Machine-learning estimates for possibly hypothetical materials.

Within an ML model of a learned potential, silicon strontium tantalum oxynitride glass (Si0.91Sr0.05Ta0.04O1.222N0.499) is found to have a density of 2.89 g/cm³.
Al0.67Sr0.22La0.11Ox glass was studied in an ML model of a learned potential, where its density equals 3.70 g/cm³.
amorphous Sc75La25 oxide was studied in an ML model of a learned potential, where its density equals 4.55 g/cm³.
Si–As–Te–S glass (10 at.% Si, 30 at.% As, 11 at.% Te and 49 at.% S) was studied in an ML model of a learned potential, where its density equals 3.08 g/cm³.
amorphous Ti51Sb49 oxide was studied in an ML model of a learned potential, where its density equals 4.43 g/cm³.
Within an ML model of a learned potential, Ti0.63Si0.31Ta0.06Ox glass is found to have a density of 3.68 g/cm³.
amorphous Mg49La33Si10Y8 oxide was studied in an ML model of a learned potential, where its density equals 4.56 g/cm³.
Within an ML model of a learned potential, Ge–Si–S glass (35 at.% Ge, 33 at.% Si and 32 at.% S) is found to have a density of 3.15 g/cm³.
Within an ML model of a learned potential, silicon lanthanum oxynitride glass (Si0.75La0.25O1.228N0.431) is found to have a density of 3.67 g/cm³.
Ge–As–S glass (26 at.% Ge, 25 at.% As and 49 at.% S) was studied in an ML model of a learned potential, where its density equals 3.27 g/cm³.
SiYTiOx glass (Si:Y:Ti = 85:10:5) was studied in an ML model of a learned potential, where its density equals 2.44 g/cm³.
Within an ML model of a learned potential, Sb–Te–Se glass (5 at.% Sb, 28 at.% Te and 67 at.% Se) is found to have a density of 4.83 g/cm³.
amorphous Sb52Ga9S34Se5 was studied in an ML model of a learned potential, where its density equals 4.96 g/cm³.
amorphous As26Te44Se30 was studied in an ML model of a learned potential, where its density equals 5.03 g/cm³.
silicon strontium oxynitride glass (Si0.9Sr0.1O1.335N0.377) was studied in an ML model of a learned potential, where its density equals 2.68 g/cm³.
amorphous La47Si27Al26 oxide was studied in an ML model of a learned potential, where its density equals 4.59 g/cm³.